{"compound": "Ba-Ag-Al compound BaAgAl₄", "space_group": "Pmma", "method": "ML-r2SCAN", "second-order elastic constant C44 [GPa]": 37}
{"compound": "Ba-Mg-Ag compound Ba₂Mg₃Ag₂", "space_group": "C2/m", "method": "ML-r2SCAN", "second-order elastic constant C44 [GPa]": 19}
{"compound": "C10H12S4", "space_group": "P-1", "method": "ML-r2SCAN+rVV10 and r2SCAN", "second-order elastic constant C44 [GPa]": 7}
{"compound": "V2Os3Hg", "space_group": "P63/mmc", "method": "ML-r2SCAN", "second-order elastic constant C44 [GPa]": 61}
{"compound": "Y₂ScAuF₁₂ (yttrium scandium gold fluoride)", "space_group": "P3̄", "method": "ML-r2SCAN", "second-order elastic constant C44 [GPa]": 39}
{"compound": "Mg-Nb-Pd compound MgNbPd₆", "space_group": "P4/mmm", "method": "ML-r2SCAN", "second-order elastic constant C44 [GPa]": 102}
{"compound": "Ca-Mg-Ag-In compound Ca₂MgAg₄In₃", "space_group": "R3̄m", "method": "ML-r2SCAN", "second-order elastic constant C44 [GPa]": 14}
{"compound": "Rb₂Lu₂P₃Cl₁₅F₈", "space_group": "P1", "method": "ML-r2SCAN+rVV10", "second-order elastic constant C44 [GPa]": 5}
{"compound": "Ta₂Ti₆InBiMo", "space_group": "Cmm2", "method": "ML-r2SCAN", "second-order elastic constant C44 [GPa]": 45}
{"compound": "Mn-Pd-Al compound Mn₃PdAl₄", "space_group": "Pmmm", "method": "ML-r2SCAN", "second-order elastic constant C44 [GPa]": 104}
{"compound": "Y-Ca-Zn compound Y₂CaZn", "space_group": "P4/mmm", "method": "ML-r2SCAN", "second-order elastic constant C44 [GPa]": 29}
{"compound": "Ba₂RhGe (barium rhodium germanide)", "space_group": "R3m", "method": "ML-r2SCAN", "second-order elastic constant C44 [GPa]": 1}
{"compound": "Ba₂AsPuO₆", "space_group": "Fm3̄m", "method": "ML-r2SCAN", "second-order elastic constant C44 [GPa]": 75}
{"compound": "Zr-Ti-Ga compound ZrTi₂Ga₉", "space_group": "R3̄m", "method": "ML-r2SCAN", "second-order elastic constant C44 [GPa]": 50}
{"compound": "Ni-Pt-Rh compound Ni₃Pt₂Rh₃", "space_group": "P4/mmm", "method": "ML-r2SCAN", "second-order elastic constant C44 [GPa]": 145}
{"compound": "TiCoCu₆O₁₂ (titanium cobalt copper oxide)", "space_group": "P1", "method": "ML-r2SCAN+U", "second-order elastic constant C44 [GPa]": 68}
{"compound": "La-In-Bi compound LaIn₂Bi", "space_group": "P4/mmm", "method": "ML-r2SCAN+rVV10", "second-order elastic constant C44 [GPa]": 29}
{"compound": "Cs₂Zn₃SiHg₃Se₁₀", "space_group": "P1̄", "method": "ML-r2SCAN+rVV10", "second-order elastic constant C44 [GPa]": 11}
{"compound": "Ba-Mg-Ga compound BaMg₂Ga₆", "space_group": "Immm", "method": "ML-r2SCAN", "second-order elastic constant C44 [GPa]": 37}
{"compound": "MgSnInSe₃ (magnesium tin indium selenide)", "space_group": "Cmcm", "method": "ML-r2SCAN+rVV10", "second-order elastic constant C44 [GPa]": 11}
{"compound": "BaLa2Ti3", "space_group": "Cmmm", "method": "ML-r2SCAN", "second-order elastic constant C44 [GPa]": 17}
{"compound": "Ta-Ga compound Ta₂Ga", "space_group": "I4/mmm", "method": "ML-r2SCAN", "second-order elastic constant C44 [GPa]": 109}
{"compound": "YSb", "space_group": "P63/mmc", "method": "ML-r2SCAN", "second-order elastic constant C44 [GPa]": 47}
{"compound": "ScOsBr (scandium osmium bromide)", "space_group": "C2/m", "method": "ML-r2SCAN+rVV10", "second-order elastic constant C44 [GPa]": 25}